Estimates, from a fitted model

Columns: ML-estimated average atomic volume [Å³]; ML-estimated Debye temperature θ_D [kelvin]; ML-estimated enthalpy of formation [eV/atom]
TmSiRu₂ | 15.7 346 -0.72
Cu₃Sn₅La₂ | 23 251 -0.52
monoclinic TlAsCuSe₃ (P2₁/c) | 25 162 -0.22
Fe₅Cu₇O₂ | 11.8 307 -0.23
GdFe5NiO10 | 10.9 515 -2.00
CSClF₃ | 17.8 167 -1.02
PRh | 13.8 415 -0.71
MnK₂N₂Cl₂O₄ | 18.7 219 -1.18
Cu₂TiNa₂S₄ | 19.5 291 -1.10
SnCdKAs₂ | 28 203 -0.36
orthorhombic AlKSb₂ (Cmce) | 32 197 -0.42
Cs2AgBi0.71Sb0.29Br6 | 36 138 -1.25
CoAsH₆NO₅ | 9.4 373 -0.99
VAg₅.₇₃S₄.₂Cl₁.₂₇O₁.₀₅ | 20 170 -0.49
TiZrGa | 18.5 360 -0.52
Rb2FeAs4O12 | 15.0 340 -1.65
Ba₃Al₁.₈Sn₂Ir₀.₂ | 34 189 -0.61
CdCrV₃S₄ | 17.0 326 -0.92
FeSr₂IO₃ | 18.1 295 -2.47
V₄Mn₅H₂₂O₂₆ | 9.3 410 -1.54
Au₂DyBa₂ | 32 132 -0.64
ScCoO₃ | 9.4 616 -2.59
NbCa₅As₅ | 25 291 -1.16
Cu₀.₅₅Zn₀.₄₅SnF₆ | 13.3 303 -2.46